## BF₈K₅ [P312]
ML-DFT (r2SCAN) results
strongest infrared line: 905 cm-1

## MoO₅Sn₂ [P2₁/c]
ML-r²SCAN+rVV10 and r²SCAN results
strongest infrared line: 596 cm-1

## NaSr3RuO6 [R-3c]
ML-r²SCAN and HSE06 results
strongest infrared line: 457 cm-1

## Li₂MoO₉S₂ [I4cm]
ML-r²SCAN+U and HSE06 results
strongest infrared line: 1001 cm-1

## LaN₄Sr₂Ta [Pmn2₁]
ML-DFT (r2SCAN) results
strongest infrared line: 570 cm-1

## BiIrZr [F-43m]
ML-DFT (r2SCAN) results
strongest infrared line: 180 cm-1

## ordered Cd₀.₅Zn₀.₅S [P-4m2]
ML-DFT (r2SCAN) results
strongest infrared line: 237 cm-1

## CsSe₃Sn₂ [P3]
ML-r²SCAN+rVV10 and r²SCAN results
strongest infrared line: 160 cm-1

## ordered Cs₀.₅Na₀.₅NiF₃ [Pm-3m]
ML-r²SCAN+U and HSE06 results
strongest infrared line: 391 cm-1

## As₂CuNi₂O₈ [P-1]
ML-r²SCAN and HSE06 results
strongest infrared line: 760 cm-1

## AsFO₄Zr [C2/m]
ML-DFT (r2SCAN) results
strongest infrared line: 791 cm-1

## CdBeS2 [P-4m2]
ML-DFT (r2SCAN) results
strongest infrared line: 454 cm-1